Rough figures, taken from calculations and perturbed at random.

Going by approximate HSE06 + SOC, the valence-band edge of the first layer above that of the second layer for an InP0.75As0.25/Ga0.5625In0.4375As heterostructure, (001) orientation, at the in-plane lattice constant of InP should be about -0.32 eV.
This section concerns a Σ27(115) grain boundary in Cu with O for its roomy atom, in a 3-fold cell, whose average segregation energy per defect in approximate r2SCAN (Ansatz, on a learned potential's structure, coarse mesh) is about -0.23 eV.
The table lists the approximate r2SCAN work of separation W_sep without relaxation for Co3Rh/a-SiO2 (remark: a learned potential made the glass) as about 0.46 J m⁻².
The predicted lowest calculated energy vs. the NN pair (charge 0, separation 3.65 Å) for the calcium-fluorine pair (Ca_{Ga}–F_{O}) in monoclinic gallia, using approximate r2SCAN, is 0.7 eV.
For a sulfur vacancy (V_{S}) in zinc-blende ZnS, the metastable ε(2+/+) − Ev at the approximate r2SCAN level of theory is 1.8 eV.
Question: For the carbon-vacancy pair (C_{N}–V_{Al}) in wurtzite aluminium nitride (remark: C_N–v_Al(+5) can rearrange into a lower defect; C_N–v_Al(+5) may not be converged; C_N–v_Al(+4) can rearrange into a lower defect; C_N–v_Al(+4) may not be converged; C_N–v_Al can rearrange into a lower defect), what is the ε(5+/4+) − Ev in approximate HSE06? Answer: 0.21 eV.
If you need the relative energy when substituting for Si in the bulk-like region of Si (main interface site = 0) for substitutional Zn on Ge or Si sites at the Si/Si0.75Ge0.25(001) heterointerface (1.66×10¹⁴ cm⁻²) (remark: the alloy is an ordered stand-in), approximate HSE06 gives 0.38 eV.
The entry for the antimony-vacancy pair (Sb_{Ge}–V_{O}) in tetragonal germanium oxide records the approximate r2SCAN metastable ε(3+/2+) − Ev as about 0.0 eV.
For Al on Ti's site next to Y on Ti's site in anatase TiO2 (I41/amd), the metastable Ec − ε(0/-) expected from approximate HSE06 is about 2.3 eV.
When YOI/SnS bilayer is treated with approximate r2SCAN+rVV10 with HSE06 band edges, the conduction-band edge of the top layer above that of the bottom layer is about 0.29 eV.
With exchange and correlation described by approximate PBE0, the complex binding energy (> 0 is attractive) for Ge_{Al} (q = +1) + V_{Al} (q = 0) ⇌ (Ge_{Al}-V_{Al}) (q = +1) for the germanium-vacancy pair (Ge_{Al}–V_{Al}) in wurtzite aluminium nitride (remark: v_Al can rearrange into a lower defect) is about 0.48 eV.
Approximate r2SCAN | tungsten hopping between interstitial positions in orthorhombic disilicon dinitride oxide (Cmc21, orthorhombic, q = +2, unpaired electrons: 2) (remark: If the spin changes on the way, to 4 unpaired electrons, the barrier in r2SCAN could be as low as 0.76 eV; If the spin changes on the way, to 4 unpaired electrons, the barrier in HSE06 could be as low as 0.77 eV) | migration energy along [0 0 1] | 0.6 eV
In the case of the sulfur-nitrogen pair (S_{C}–N_{i}) in 4H-carborundum (remark: N_i can rearrange into a lower defect), the complex binding energy (> 0 is attractive) for neutral pair from neutral constituents from approximate HSE06 is 1.84 eV.
In the case of the vacancy-fluorine pair (V_{Si}–F_{i}) in diamond cubic elemental silicon (Fd-3m, cubic), the complex binding energy (> 0 is attractive) for V_{Si} (q = 0) + F_{i} (q = -1) ⇌ (V_{Si}-F_{i}) (q = -1) from approximate HSE06 is 2.80 eV.
The metastable ε(0/-) − Ev that approximate HSE06 assigns to substitutional gallium on the aluminum site (Ga_{Al}) in corundum (aluminium oxide) is about 7.7 eV.
The approximate r2SCAN value of the energy at the substitutional site in the sixth Si atomic layer relative to the main interface site for Zn in place of Ge or Si at the interface of Si0.5Ge0.5 on Si(111) (1.95×10¹⁴ per cm²) (remark: the alloy is an ordered stand-in) is 0.50 eV.
Modelling Ga migration by the interstitial mechanism in YOF (R-3m, rhombohedral, charge +3) (remark: In r2SCAN a form with the displaced host atom further from the guest, or the host further rearranged, lies up to 0.4 eV below the lowest compact form; In r2SCAN the search met a form with two or more host atoms on other elements' sites, 2.1 eV under the path's top) with approximate HSE06, one finds that the E_mig within the (0 0 1) plane is about 2.03 eV.
For a system consisting of diffusion of the Mo_{Ta}-V_{Ta} complex in bcc tantalum metal (Im-3m, cubic), the approximate r2SCAN 3D migration barrier is 0.98 eV.
